crystal  space group  case  theory  remark  result
MoInLiSr₂S₉  R3̄m  -  ML-DFT-r2SCAN  -  E_form -1.07 eV/atom
WSi₂N₄ monolayer contacted by Rh (110)  -  -  ML-r2SCAN+rVV10 with HSE06 band edges  this method failed a lab check  n-SBH 0.72 eV
Te₃VC₄  R3̄m  neutral carbon vacancy, C-rich  ML-DFT-r2SCAN  -  formation energy E_f 1.01 eV
C₁₂H₈N₂O₄S  C2/c  sulfur-on-oxygen antisite defect  ML-r2SCAN with HSE06 band edges  further charges may be stable  trap level Et − Ev (-1/0) 2.80 eV
a-Hf₀.₄₈Y₀.₄₂Al₀.₁O₁.₇₄  -  -  ML-r2SCAN+rVV10  a learned potential made the glass  formation energy E_f -3.76 eV/atom
Rb2OsI2Cl4  I4/mmm  -  ML-DFT-HSE06  -  estimated energy band gap 1.37 eV
a-Ta₀.₅₇La₀.₄₃O₂.₀₇  -  -  ML-r2SCAN+rVV10  a learned potential made the glass  formation energy E_f -3.40 eV/atom
Ru₂P in contact with ZnO (101̄0)  -  -  ML-DFT-r2SCAN  -  interface energy E_int 1.35 J/m²
MgCa₄O₅ (magnesium calcium oxide)  I4/m  -  ML-DFT-r2SCAN  -  E_form -3.10 eV/atom
Zr₃Si₄Sb₂  C2  (111) face  ML-DFT-r2SCAN  -  surface formation energy 1.22 J/m²
CaZrO3/SrHf0.75Sn0.25O3 on NdGaO3(001)  -  -  an ML model of a dielectric-dependent hybrid + SOC  this method failed a lab check  band offset VBM(first layer) − VBM(second layer) 0.17 eV
SrCa30CuO32  P4/mmm  -  ML-r2SCAN+U  -  valence-band hole effective mass 16.1 m₀